ZnCO3 in Pnma, (120) surface | ML-r²SCAN | E_vac − E_VBM 6.93 eV
(001) cupric sulfate surface in I41/amd | ML-r²SCAN | E_vac − E_VBM 7.81 eV
(10-10) SrTcO3 surface in P63/mmc | ML-r²SCAN | E_vac − E_VBM 3.49 eV
Cd3SiBr2 in Immm, (001) surface | ML-r²SCAN | E_vac − E_VBM 5.02 eV
(100) Rb6BaHPb3Br8 surface in P21/c | ML-r²SCAN+rVV10 | E_vac − E_VBM 3.57 eV
(1-10) La6CoGe2S14 surface in P1 | ML-r²SCAN | E_vac − E_VBM 5.19 eV
Ge2SeO in R-3m, (10-14) surface | ML-r²SCAN | E_vac − E_VBM 4.37 eV
(100) C12H8MnN8 surface in P21 | ML-r²SCAN+rVV10 | E_vac − E_VBM 4.53 eV
(130) CsBeScTe3 surface in Cmcm | ML-r²SCAN | E_vac − E_VBM 4.61 eV
(001) La2PdN2 surface in I4/mmm | ML-r²SCAN | E_vac − E_VBM 2.59 eV
(001) BeSi3As2 surface in P-4m2 | ML-r²SCAN+rVV10 | E_vac − E_VBM 5.00 eV
(31-1) Cs2Y2UTe6 surface in C2/m | ML-r²SCAN | E_vac − E_VBM 4.27 eV
(010) Li5InSe4 surface in Pmmn | ML-r²SCAN+rVV10 | E_vac − E_VBM 5.61 eV
(10-1) Na3BiSb2Se6 surface in P-1 | ML-r²SCAN | E_vac − E_VBM 4.92 eV
MgCdO2 in I-42d, (102) surface | ML-r²SCAN+rVV10 | E_vac − E_VBM 5.70 eV
(001) tin(II) oxide surface in P4/nbm | ML-r²SCAN | E_vac − E_VBM 4.62 eV
(112) TiRuO4 surface in I41/amd | ML-r²SCAN | E_vac − E_VBM 5.93 eV
(100) calcium orthosilicate surface in Pnma | ML-r²SCAN | E_vac − E_VBM 4.49 eV
(130) KAgPaTe3 surface in Cmcm | ML-r²SCAN+rVV10 | E_vac − E_VBM 3.99 eV
lanthanum iron garnet (La3Fe5O12), (110) facet | ML-r²SCAN | E_vac − E_VBM 4.77 eV
(11-29) W6MoSe6S8 surface in R3 | ML-r²SCAN | E_vac − E_VBM 5.14 eV
(010) ScNb3O9 surface in C2/c | ML-r²SCAN+rVV10 | E_vac − E_VBM 8.06 eV
(010) Rb2ZrAs2 surface in Ibam | ML-r²SCAN | E_vac − E_VBM 2.57 eV
Ca2SiSnO6 in P21/c, (011) surface | ML-r²SCAN+U | E_vac − E_VBM 5.38 eV